formula; symmetry; theory; Δn (long-wavelength limit)
Na2ZnGeS4; P-1, #2; ML-r²SCAN shifted to the HSE06 gap; 0.083
SnEu(CN2)Cl2; P1, #1; ML-r²SCAN shifted to the HSE06 gap; 0.249
LiSrLaO3; P21/c; ML-r²SCAN shifted to the HSE06 gap; 0.032
(Sb3N5H5Cl4)(Sb2O2NCl4); P-1, #2; ML-r²SCAN+rVV10 shifted to the HSE06 gap; 0.112
Fr5Cs4Rb6In5P10; P-1; ML-r²SCAN+rVV10 shifted to the HSE06 gap; 0.205
Fr2ZrScMnI11; Pmmn, #59; ML-r²SCAN+U+rVV10 shifted to the HSE06 gap; 0.044
SrRhBPo6; P312, #149; ML-r²SCAN shifted to the HSE06 gap; 0.55
BaLi2Mo2Se6; P-3m1, #164; ML-r²SCAN+rVV10 shifted to the HSE06 gap; 0.58
C7H8O4; P21/c; ML-r²SCAN+rVV10 shifted to the HSE06 gap; 0.136
SbPSe2O; C2/m, #12; ML-r²SCAN+rVV10 shifted to the HSE06 gap; 0.72
Cr2SeS2; Immm, #71; ML-r²SCAN shifted to the HSE06 gap; 0.31
RbK2ReO4; I-42m, #121; ML-r²SCAN shifted to the HSE06 gap; 0.072
NiInGaF6; P312, #149; ML-r²SCAN shifted to the HSE06 gap; 0.0099
KCoGaF6; P-31c, #163; ML-r²SCAN+U shifted to the HSE06 gap; 0.0183
C5H15B10ClO2; P-1, #2; ML-r²SCAN+rVV10 shifted to the HSE06 gap; 0.090
ZnAgF6; C2/c; ML-r²SCAN shifted to the HSE06 gap; 0.45
LaAgTeS; P21/c, #14; ML-r²SCAN shifted to the HSE06 gap; 0.122
Sr3Ta2Hg2O11; P21, #4; ML-r²SCAN shifted to the HSE06 gap; 0.176
C2SO4F4; P21/c, #14; ML-r²SCAN+rVV10 shifted to the HSE06 gap; 0.064
NaSm2OsO6; P21/c; ML-r²SCAN shifted to the HSE06 gap; 0.070
B13H8NaF3N2O3S2; P-1; ML-r²SCAN+rVV10 shifted to the HSE06 gap; 0.148
Pt5(PSe4)3I; P63/m, #176; ML-r²SCAN shifted to the HSE06 gap; 0.126
ordered Mg0.25Zn0.75S; I-42m, #121; ML-r²SCAN+rVV10 shifted to the HSE06 gap; 0.0036
Cs6Cl5F; C2/m, #12; ML-r²SCAN+rVV10 shifted to the HSE06 gap; 0.0011
(NH4)2PbF6; P-3m1, #164; ML-r²SCAN+rVV10 shifted to the HSE06 gap; 0.0107
Mg2AgO2Br; R-3m, #166; ML-r²SCAN+rVV10 shifted to the HSE06 gap; 0.047
C16H12ClFO3S; P-1, #2; ML-r²SCAN+rVV10 shifted to the HSE06 gap; 0.30
LiPaO2S; P4mm, #99; ML-r²SCAN shifted to the HSE06 gap + SOC; 0.182
C6H8Br2HgMg2; P-1, #2; ML-r²SCAN+rVV10 shifted to the HSE06 gap; 0.121
C14H26CoO6; P-1, #2; ML-r²SCAN+rVV10 shifted to the HSE06 gap; 0.126
orthorhombic Ba(H2PO4)2; -; ML-r²SCAN shifted to the HSE06 gap; 0.035
PrLuMn2As2O2; Pmc21; ML-r²SCAN shifted to the HSE06 gap; 0.37